Estimated by a model fitted to DFT

hexagonal MoS2 (0001) covered by hexagonal NbAu2 (10-10) by ML-estimated r2SCAN+rVV10 (remark: this method failed a lab check: work of separation) → interfacial work of separation 1.7 J m-2
Fm-3m LaBi(100) on P-4m2 InGaP2(112) [zincblende (110)] by ML-estimated r2SCAN+rVV10 (remark: this method failed a lab check: work of separation) → interfacial work of separation 0.8 J m-2
cubic MgPd (100) covered by orthorhombic CaAg (010) by ML-estimated r2SCAN+rVV10 → interfacial work of separation 2.6 J m-2
P-3m1 Co2AlSi2(0001) on C2/m As2Te3(100) by ML-estimated r2SCAN+rVV10 (remark: this method failed a lab check: work of separation) → interfacial work of separation 0.6 J m-2
cubic CaF2 (111) covered by cubic RbF (100) by ML-estimated r2SCAN+rVV10 → interfacial work of separation 0.3 J m-2
cubic BAs (110) covered by cubic CdO (100) by ML-estimated r2SCAN+rVV10 → interfacial work of separation 1.4 J m-2
P6/mmm ThNi2(10-11) on C2/c Ta2O5(100) by ML-estimated r2SCAN+rVV10 (remark: this method failed a lab check: work of separation) → interfacial work of separation 1.7 J m-2
rhombohedral RbTmO2 (10-14) covered by hexagonal Co (10-10) by ML-estimated r2SCAN+rVV10 (remark: this method failed a lab check: work of separation) → interfacial work of separation 1.1 J m-2
tetragonal SnO (001) covered by tetragonal Mn3Ga (001) by ML-estimated r2SCAN+rVV10 (remark: this method failed a lab check: work of separation) → interfacial work of separation 1.3 J m-2
Fdd2 Sr3As4(110) on P4/nmm BaHfN2(001) by ML-estimated r2SCAN+rVV10 → interfacial work of separation 0.9 J m-2
tetragonal SnO2 (100) covered by orthorhombic OsP2 (010) by ML-estimated r2SCAN+rVV10 → interfacial work of separation 1.7 J m-2
cubic Si (111) covered by monoclinic PrNbO4 (22-1) by ML-estimated r2SCAN+rVV10 → interfacial work of separation 1.7 J m-2
cubic NbN (100) covered by cubic CoSi2 (110) by ML-estimated r2SCAN+rVV10 → interfacial work of separation 2.4 J m-2
trigonal TiSe2 (0001) covered by cubic MgCu2 (100) by ML-estimated r2SCAN+rVV10 → interfacial work of separation 1.3 J m-2
hexagonal ScB2 (0001) covered by hexagonal Hf5Si3 (10-10) by ML-estimated r2SCAN+rVV10 → interfacial work of separation 5.5 J m-2
rhombohedral YOF (0001) covered by orthorhombic Cu2MgSiSe4 (010) by ML-estimated r2SCAN+rVV10 → interfacial work of separation 0.3 J m-2
rhombohedral Y2C (10-14) covered by tetragonal In (001) by ML-estimated r2SCAN+rVV10 → interfacial work of separation 1.8 J m-2
rhombohedral RbDyS2 (0001) covered by hexagonal Ta3AlC2 (0001) by ML-estimated r2SCAN+rVV10 (remark: this method failed a lab check: work of separation) → interfacial work of separation 0.3 J m-2
LaPO4 (001) (monazite structure)–Cr (110) interface by ML-estimated r2SCAN+rVV10 (remark: this method failed a lab check: a work of adhesion's change between two substrates) → interfacial work of separation 1.3 J m-2
I4/mcm TiSb2(101) on Pm-3m TmTl(111) by ML-estimated r2SCAN+rVV10 → interfacial work of separation 2 J m-2
Al3Sc(111) on BaO-ended BaZrO3(001) (cubic perovskite structure) by ML-estimated r2SCAN+rVV10 (remark: this method failed a lab check: a work of adhesion's change between two substrates) → interfacial work of separation 0.8 J m-2
cubic ZrO2 (111) covered by cubic LaRh2 (111) by ML-estimated r2SCAN+rVV10 (remark: this method failed a lab check: work of separation) → interfacial work of separation 1.6 J m-2
Ti2N (111) (anti-rutile structure)–Cd (0001) interface by ML-estimated r2SCAN+rVV10 (remark: this method has passed no lab check, and failed one on pairs that react) → interfacial work of separation 1.7 J m-2
cubic LiZnN (100) covered by orthorhombic P (010) by ML-estimated r2SCAN+rVV10 → interfacial work of separation 0.7 J m-2